Estimates for ideal, clean interfaces

Pt(100)/Cs2SnCl6(100) stack / ML-estimated r²SCAN+rVV10 (remark: this method failed a lab check: work of separation) / work of separation (WoS) 0.41 J/m^2
VIr3(111)/PtSn2(111) stack / ML-estimated r²SCAN+rVV10 / work of separation (WoS) 2.46 J/m^2
Cu6Sn5(100)/Mg(10-11) stack / ML-estimated r²SCAN+rVV10 / work of separation (WoS) 1.72 J/m^2
Pbcn V2C(010) on Cmcm ScGe(010) / ML-estimated r²SCAN+rVV10 / work of separation (WoS) 2.96 J/m^2